Estimated by a model fitted to DFT

Formula; Symmetry; Case; Theory; Remark; Result
polar orthorhombic HfO2; -; Ru hopping between interstitial positions, q=+1; estimated r²SCAN; -; migration barrier 2.56 eV
YOF; R-3m; Be migration by the interstitial mechanism, rhombohedral, charge +2; ML-estimated r²SCAN; -; migration barrier 0.98 eV
wurtzite AlN; -; Si on the N site adjacent to the Al vacancy (SiN–VAl); surrogate HSE; shallow levels aren't counted; (0/−1) acceptor level above the valence band 3.12 eV
rutile GeO2; -; Na on the Ge site adjacent to the Ge vacancy (NaGe–VGe); estimated HSE; -; binding energy Eb for (Na_Ge–V_Ge)′′′′′ formed from Na_Ge′′′ + V_Ge′′ (positive = bound) -0.52 eV
BN; F-43m; S on the N site adjacent to interstitial Li (S_N–Li_i); ML-predicted HSE; -; binding energy Eb for (S_N–Li_i)^{×} formed from S_N^{•} + Li_i′ (positive = bound) 1.77 eV
2H-WS2; -; O on the S site adjacent to interstitial N (O_S–N_i); ML-HSE; -; binding energy Eb for (O_S–N_i)^{•} formed from O_S^{×} + N_i^{•} (positive = bound) 0.48 eV
InGaZnO4; P2/m; Na on the In site adjacent to Si on the Ga site (NaIn–SiGa), ordered alloy; ML-estimated HSE; shallow levels aren't counted; (0/−1) acceptor level above the valence band 0.71 eV
wurtzite GaN; -; Ti on the Ga site adjacent to interstitial Ni (Ti_Ga–Ni_i); surrogate HSE; -; binding energy Eb for (Ti_Ga–Ni_i)^{•••} formed from Ti_Ga^{•} + Ni_i^{••} (positive = bound) -1.08 eV
Ge; Fd-3m; Hf migration by the interstitial mechanism, diamond-cubic, charge +1; ML-predicted HSE; -; migration barrier 1.93 eV
theta-Al2O3; -; N on the O site adjacent to Nb on the Al site (NO–NbAl); ML-predicted HSE; shallow levels aren't counted; (+2/+1) double donor level above the valence band 0.51 eV
baddeleyite (ZrO2); -; Mg on the Zr site adjacent to W on the Zr site (MgZr–WZr); surrogate HSE; shallow levels aren't counted; (−1/−2) double acceptor level above the valence band 3.98 eV
zinc-blende CdTe; -; S–vacancy pair moving on the Te sublattice, q=-2; ML-r²SCAN; -; migration barrier 1.8 eV
tetragonal SrTiO3; I4/mcm; Be on the Sr site adjacent to Ge on the Sr site (BeSr–GeSr); ML-estimated HSE; shallow levels aren't counted; (+4/+3) transition level above the valence band 0.32 eV
cubic BAs; -; Mg on the B site adjacent to interstitial H (Mg_B–H_i); surrogate HSE; shallow levels aren't counted; (0/−2) transition level above the valence band 1.59 eV
zinc-blende GaAs; F-43m; F on As's site next to Na on Ga's site; ML-predicted HSE; -; binding energy Eb for (F_As–Na_Ga)^{×} formed from F_As^{••} + Na_Ga′′ (positive = bound) 2.56 eV
rhombohedral LaAlO3; -; Al antisite on the La site adjacent to interstitial K (Al_La–K_i); surrogate HSE; -; binding energy Eb for (Al_La–K_i)^{•} formed from Al_La^{×} + K_i^{•} (positive = bound) 0.54 eV
zinc-blende GaP; F-43m; Cl on the P site adjacent to In on the Ga site (ClP–InGa); ML-predicted HSE; shallow levels aren't counted; (+1/0) donor level above the valence band 1.47 eV
bulk 2H-MoS2; -; In hopping between interstitial positions, q=+3; ML-predicted r²SCAN; -; migration barrier 1.33 eV
zinc-blende SiGe; -; Be on the Ge site adjacent to the Si vacancy (BeGe–VSi), ordered alloy; estimated HSE; shallow levels aren't counted; (−1/−2) double acceptor level below the conduction band 0.39 eV
bixbyite In2O3; Ia-3; Sb on In's site next to interstitial Cr; estimated HSE; shallow levels aren't counted; (+3/+2) triple donor level above the valence band 1.63 eV
3C-SiC; F-43m; Ag on Si's site next to interstitial C; ML-estimated HSE; -; binding energy Eb for neutral pair from neutral constituents (positive = bound) 3.58 eV
CuAu-I ordered InGaAs2; P-4m2; Ga antisite on the In site adjacent to Lu on the Ga site (GaIn–LuGa), ordered alloy; surrogate HSE; -; binding energy Eb for Fermi level in the middle of the gap (positive = bound) 0.07 eV
α-quartz SiO2; P3221; Ga on Si's site next to Y on Si's site; ML-estimated HSE; shallow levels aren't counted; (−1/−2) double acceptor level above the valence band 3.7 eV
diamond cubic Si; -; substitutional Bi atom adjacent to interstitial Fe (Bi_Si–Fe_i); ML-HSE; -; binding energy Eb for (Bi_Si–Fe_i)^{×} formed from Bi_Si^{×} + Fe_i^{×} (positive = bound) 0.09 eV